{"compound": "Ga0.6875In0.3125Sb–In0.1875Al0.8125As0.875Sb0.125 heterointerface (substrate: InP(110))", "method": "ML-HSE06 + spin-orbit coupling", "predicted band gap of In0.3125Ga0.6875Sb [eV]": 0.293}
{"compound": "InP0.0625As0.9375–In0.5Al0.5As0.75Sb0.25 heterointerface (substrate: InP(001))", "method": "ML-HSE06 + spin-orbit coupling", "predicted band gap of InAs0.9375P0.0625 [eV]": 0.378}
{"compound": "Ge0.875Si0.125–InP0.875As0.125 heterointerface (substrate: In0.8125Al0.1875P(001))", "method": "ML-HSE06 + spin-orbit coupling", "predicted band gap of Si0.125Ge0.875 [eV]": 0.470}
{"compound": "Ge0.25Si0.75–Mg0.3125Cd0.6875Se heterointerface (substrate: Si0.40625Ge0.59375(001))", "method": "ML-HSE06 + spin-orbit coupling", "predicted band gap of Si0.75Ge0.25 [eV]": 0.91}
{"compound": "GaAs0.875P0.125/Ge on GaP(110)", "method": "ML-HSE06 + spin-orbit coupling", "predicted band gap of GaAs0.875P0.125 [eV]": 1.23}
{"compound": "In0.125Al0.4375Ga0.4375P0.875Sb0.125–Al0.8125In0.1875P heterointerface (substrate: GaP(001))", "method": "ML-HSE06 + spin-orbit coupling", "predicted band gap of In0.125Al0.4375Ga0.4375P0.875Sb0.125 [eV]": 1.55}
{"compound": "Zn0.9375Cd0.0625S0.625Te0.375/Al0.9375Ga0.0625As0.9375Sb0.0625 on GaAs(110)", "method": "ML-HSE06 + spin-orbit coupling", "predicted band gap of Zn0.9375Cd0.0625S0.625Te0.375 [eV]": 1.97}
{"compound": "Ga0.5625Al0.4375Sb–In0.3125Al0.6875As0.6875Sb0.3125 heterointerface (substrate: In0.3125Al0.375Ga0.3125As0.6875Sb0.3125(001))", "method": "ML-HSE06 + spin-orbit coupling", "predicted band gap of Al0.4375Ga0.5625Sb [eV]": 0.99}
{"compound": "germanium–AlP0.25As0.75 heterointerface (substrate: Si(110))", "method": "ML-HSE06 + spin-orbit coupling", "predicted band gap of Ge [eV]": 0.341}
{"compound": "InAs0.4375P0.5625/AlAs0.5Sb0.5 on GaSb(001)", "method": "ML-HSE06 + spin-orbit coupling", "predicted band gap of InAs0.4375P0.5625 [eV]": 0.62}
{"compound": "Al0.375Ga0.625As0.4375P0.5625–indium phosphide heterointerface (substrate: Zn0.875Cd0.125Se(001))", "method": "ML-HSE06 + spin-orbit coupling", "predicted band gap of Al0.375Ga0.625As0.4375P0.5625 [eV]": 1.73}
{"compound": "Al0.8125In0.1875As–Al0.6875In0.3125P heterointerface (substrate: GaP(001))", "method": "ML-HSE06 + spin-orbit coupling", "predicted band gap of In0.1875Al0.8125As [eV]": 1.37}
{"compound": "Ga0.8125Al0.1875N–In0.25Al0.4375Ga0.3125N heterointerface (substrate: GaN(0001))", "method": "ML-HSE06 + spin-orbit coupling", "predicted band gap of Al0.1875Ga0.8125N [eV]": 3.59}
{"compound": "In0.5Ga0.5As0.625Sb0.375/In0.625Ga0.375P0.6875Sb0.3125 on InP(110)", "method": "ML-HSE06 + spin-orbit coupling", "predicted band gap of In0.5Ga0.5As0.625Sb0.375 [eV]": 0.387}
{"compound": "gallium phosphide–indium arsenide heterointerface (substrate: InAs(001))", "method": "ML-HSE06 + spin-orbit coupling", "predicted band gap of GaP [eV]": 0.363}
{"compound": "Ga0.8125In0.1875As–Ge0.28125Si0.71875 heterointerface (substrate: Ge(110))", "method": "ML-HSE06 + spin-orbit coupling", "predicted band gap of In0.1875Ga0.8125As [eV]": 1.02}